ML estimates for materials that may not exist

With ML-r2SCAN+rVV10, we obtain for an Al(100)/LaTaO$_{4}$(100) stack, coincidence cell 3 a minimum interfacial distance of 1.85 angstrom.

With ML-r²SCAN, we obtain for Na$_{7}$Y$_{2}$O$_{11}$ (space group P2$_{1}$/c, #14) an elastic stiffness constant C$_{13}$ of 34 GPa.

With ML-r²SCAN, we obtain for Y$_{14}$Mg$_{6}$Fe$_{2}$Co$_{45}$Ni$_{6}$ (space group C2, #5) an optical absorption per unit volume of a small spherical particle in water between 400 and 700 nm of 15.7 μm²/μm³.

With ML-r²SCAN, we obtain for SrPt$_{4}$Zn$_{6}$ (space group P$\bar{6}$m2, #187) an rms Fermi velocity ⟨v_F²⟩^(1/2) of 6.73 ×10⁵ m/s.